Surrogate-model predictions

Al2O3 (space group C2/m), C migration by the interstitial mechanism, θ-phase, charge +2 / ML-predicted r²SCAN / migration barrier 1.37 eV
ZrO2 (space group #14), Va_O-mediated Se_O diffusion, monoclinic, q = 0 / ML-predicted r²SCAN / migration barrier 2.82 eV
SiC (space group P63mc), vanadium migration by the interstitial mechanism, 4H, charge +1 / surrogate r²SCAN / migration barrier 3.14 eV
GeO2 (space group #152), interstitial P diffusion, α-quartz, q = +1 / ML-predicted r²SCAN / migration barrier 1.35 eV